Estimates, from a fitted model

For each compound: ML-estimated band gap [eV]; ML-estimated total thermal conductivity [W/(m K)]
In0.81Ga0.19As: 0.52 8.1
VH5C5Br3: 2.5 2.10
BeTe0.04S0.96: 4.0 40.4
Ba0.98Pb0.02Br2: 6.0 0.87
Ce1 Cu2 P2 S7: 2.0 1.24
Mg1 Nb2 Te12 Tl3: 0.51 0.57
Pb2WS5 [C2/c]: 2.0 0.89
I1 Nb2 O9 Sm1: 3.4 1.10
Ga1.7Cu0.16S2.84: 2.6 2.92
Li0.5SnPb0.525Ba1.225S4: 2.2 0.62
O11 P2 Sr1 Ta2: 4.0 2.46
Bi1 O1 S2 Sc1 [#129]: 0.9 2.02
As1 Fe1 O1 Zn1: 0.50 4.66
KTa3(BiO3)4: 3.3 1.39
Ag2 Te2 Zn1: 1.0 0.419
Ag3 Dy1 Te3: 0.58 0.420
Zn0.05Cd0.95O: 2.6 5.3
Bi0.003Zn0.997O: 3.2 35.8
Sr3As2: 1.2 1.51
Ba0.6Sr0.4La2ZnO5: 4.7 1.69
Cu2 Se4 Si1 Sr1: 2.4 0.75
Li1 Se2 Y1: 2.9 2.56
Ge0.59P0.41 [#64]: 0.9 5.6
CaZrO0.47S2.53 [#62]: 2.4 1.80